Rough figures, taken from calculations and perturbed at random.

Approximate r2SCAN with HSE06 band edges electron barrier for 4H-SiC(0001̄) covered by HfW₂ (remark: this method failed its lab check): 1.25 eV.
For Ge on (001)-oriented Si₀.₂₅Ge₀.₇₅ with Zn occupying Ge or Si lattice sites at the interface (0.79×10¹⁴ per cm²) (remark: the alloy is an ordered stand-in), the segregation energy (from the interior of Ge) at the approximate r²SCAN level of theory is about 0.0 eV.
Approximate r²SCAN predicts the segregation energy at the deepest site for Sn in Rh at 400 K to be -0.80 eV.
For a system consisting of Se in place of N at the interface of AlN on GaN(0001) (2.85×10¹⁴ per cm²), the approximate r²SCAN segregation energy (from the interior of GaN) is about 0.02 eV.
When a crystalline IrW/a-HfSiO₄ stack (remark: a learned potential made the glass) is treated with approximate r²SCAN, the unrelaxed work of separation is 1.49 J/m².
Our approximate r²SCAN estimate of the segregation energy (from the interior of GaP) for the GaP/Si(001) heterojunction with Li incorporated interstitially at the interface (1.69×10¹⁴ per cm²) is -0.38 eV.
In the approximate HSE description of N on O's site next to interstitial H in anatase TiO2 (I41/amd) (remark: the host may rearrange around N_O–H_i(+8); N_O–H_i(+8) may not be converged), the metastable transition level below conduction band (+8/+7) is 2.32 eV.
Property: binding energy (positive if they attract) (Fermi level at the valence band's top); system: the complex formed by substitutional Al and substitutional P in diamond cubic silicon; approximate HSE value: about 0.65 eV.
Approximate r²SCAN migration barrier (within the (0 0 1) plane) for migration of the Ru interstitial in 4H-silicon carbide (+2 charge state): about 2.84 eV.
With approximate HSE, the binding energy (positive if they attract) (Ge_Si(0) + O_i(0) → Ge_Si–O_i(0)) for the complex formed by a substitutional Ge impurity at the Si site and O in an interstitial position in 4H-silicon carbide is -0.10 eV.
Result for Fd-3m TiW(110) [bcc (110)] on Pm-3m KMgH3(110) (remark: this method failed a lab check: a barrier's change between two metals on one substrate), approximate r2SCAN+rVV10 with HSE06 band edges level, electron barrier: 0.3 eV.
According to approximate HSE, the segregation energy (from the interior of In0.25Ga0.75N) for Se incorporated on the N sublattice at the In₀.₂₅Ga₀.₇₅N-on-GaN(0001) interface (2.85×10¹⁴ per cm²) equals about -0.09 eV.
If approximate r²SCAN is used for diffusion of the Sn(Ga)-v(Ga) complex in β-gallium oxide (-2 charge state) (remark: r2SCAN's barrier changed by -0.33 eV from the smaller supercell to the larger, so it may not be converged in the cell's size), the resulting top of the highest hop in which the guest moves is about 2.92 eV.
For the free energy of segregation to grain boundaries for Br in Cu at 750 K, the approximate r²SCAN value is -1.07 eV.
Approximate r²SCAN | the Si₀.₇₅Ge₀.₂₅/Si(110) heterojunction with Cl incorporated interstitially at the interface (1.19×10¹⁴ per cm²) (remark: the alloy is an ordered stand-in) | energy relative to the main interface site (as an interstitial, in the interface) | 0.02 eV
Approximate HSE binding energy (positive if they attract) (between neutral defects) for the complex formed by substitutional Al and Fe in an interstitial position in c-silicon: about 1.4 eV.
For I-4 BPO4(100) on F-43m InSb(100), the valence offset (film less substrate) at the approximate r2SCAN+rVV10 with HSE06 band edges level of theory is -7.2 eV.
For a film of Pt₂Si(112) (I4/mmm) on BaTiO₃(112̄0) (R3m) (remark: this method failed a lab check: a barrier's change between two metals on one substrate), the hole barrier expected from approximate r2SCAN+rVV10 with HSE06 band edges is about 2.97 eV.
